Estimates, from a fitted model

# ML-estimated formation enthalpy per atom [eV/atom]; ML-estimated average atomic volume [Å³]; ML-estimated Debye temperature [kelvin]; ML-estimated bulk modulus [GPa]; ML-estimated thermal conductivity k [W/(m K)]
Na2Eu intermetallic (No. 194), 0.01 42.8 140 9 17.7
Ho3Gd2 intermetallic, -0.09 31.7 180 40 7.3
PbCs2Br2Cl2O6, -0.89 23.2 140 17 0.51
NbSi, -0.64 15.33 530 200 28.8
Zn0.38In1.62O3 (zinc indium oxide), -1.90 12.58 420 180 9.4
cobalt(III) bromide, -0.59 26.4 150 15 1.28
CsPbI1.42Br1.58, -1.26 42.0 110 14 0.238
HfCu5 intermetallic, -0.13 13.24 320 150 21.8